These calculated values have been blurred a little, so none is exact

monoclinic ZrO2, H interstitial by approximate HSE06 => distance of the +1/-1 level below the conduction band 1.02 eV
Hf0.5Zr0.5O2 in hafnia's polar orthorhombic form, with Hf and Zr in alternate (001) planes, Ga_Hf-Y_Zr pair by approximate HSE06 (remark: the host may rearrange around Ga_Hf–Y_Zr(+1)) => distance of the +1/0 level below the conduction band 5.11 eV
beta-Si3N4, Ge atom occupying a Si site next to Ge in place of one Si atom by approximate HSE06 => depth of the 0/-2 level below the CBM 1.56 eV
monoclinic HfO2 (space group P21/c), Ba_Hf-Ti_Hf complex by approximate HSE06 (remark: the host may rearrange around Ba_Hf–Ti_Hf(0)) => transition level below conduction band (0/-2) 3.83 eV
2H-MoS2 (space group P63/mmc), substitutional rhenium on the molybdenum sublattice paired with a vacancy on the molybdenum site by approximate HSE06 => ε(-1/-2) measured down from the conduction band edge 0.52 eV
cubic Y2O3 (space group Ia-3), empty O lattice site with Zr at a site normally held by Y as its nearest neighbour by approximate HSE06 => depth of the 0/-1 level below the CBM 0.36 eV
4H-SiC, Mg_Si-Mg_Si pair by approximate HSE06 (remark: Mg_Si–Mg_Si can rearrange into a lower defect) => transition level below conduction band (-2/-3) 1.53 eV
Si2N2O (space group Cmc21), C-on-N substitution paired with P substituting for Si at nearest-neighbour distance by approximate HSE06 => ε(+1/0) measured down from the conduction band edge 5.27 eV
α-quartz GeO2 (space group P3121), F on O's site next to a vacancy of O by approximate HSE06 (remark: F_O–v_O(+3) may not be converged) => CBM-referenced depth of ε(+3/+1) 3.78 eV
α-Al2O3 (space group R-3c), substitutional C on the Al site paired with a single Zn atom replacing Al at nearest-neighbour distance by approximate HSE06 => E_C − ε(+3/+2) 7.81 eV